Output of a DFT surrogate for known or invented materials (not simulated directly):

Compound	Functional	Remark	Formation energy E_f [eV atom⁻¹]
amorphous Si76Al17La7 oxide	ML-DFT-r2SCAN	a learned potential made the glass	-3.00
amorphous Sr54Si46 oxynitride with 34% N	ML-DFT-r2SCAN	a learned potential made the glass	-2.46